amorphous Al44In25B16N15 oxynitride with 8% N was studied in ML-r²SCAN+rVV10 (remark: a learned potential made the glass), where its formation energy equals -2.40 eV per atom. HoTiSi (P4/nmm) was studied in ML-r2SCAN meta-GGA, where its unscreened plasma frequency equals 2.69 eV. Within ML-r2SCAN meta-GGA, Cu2P2O7 (P2_1/m) is found to have a r2SCAN electronic dielectric constant of 3.42. Within ML-r²SCAN+rVV10, the tetragonal Ta2Si(112)/hexagonal Be(0001) interface (remark: this method failed a lab check) is found to have a work of separation (WoS) of 3.49 J m⁻². Within ML-HSE06+SOC, the In0.25Ga0.75As0.4375P0.5625–In0.25Ga0.75As0.0625P0.9375 heterointerface, pseudomorphic on GaAs(001) (remark: this method failed a lab check) is found to have a valence band step from In0.25Ga0.75As0.0625P0.9375 to In0.25Ga0.75As0.4375P0.5625 of 0.14 eV. V2FeSn (P4/mmm) was studied in ML-r2SCAN meta-GGA, where its shear modulus μ equals 69 GPa. Sr21Zr4Cd3Se32 (P2_12_12_1) was studied in ML-r²SCAN+rVV10, where its bulk modulus B_0 equals 45.4 GPa. Within an ML model of a learned potential, a-Si0.63Ta0.37O1.644N0.361 is found to have a mass density ρ_m of 4.27 g/cm³. BaGe(AsO4)2 (C2/m) was studied in ML-r²SCAN+U, where its direction-averaged coefficient of linear thermal expansion (CLTE) at 300 K equals 9.6 ppm/°C. Within ML-HSE06 hybrid DFT, SrCoOTe (P6_3mc) is found to have an electronic contribution to the dielectric constant of 5.53. the Hg0.5Mg0.5Se–Al0.8125Ga0.1875As heterointerface, pseudomorphic on InP(001) was studied in ML-HSE06+SOC (remark: this method failed a lab check), where its valence band step from Al0.8125Ga0.1875As to Hg0.5Mg0.5Se equals -0.55 eV. amorphous In59Ni22Zn19 oxide was studied in ML-r²SCAN+rVV10 (remark: a learned potential made the glass), where its formation energy equals -1.69 eV per atom.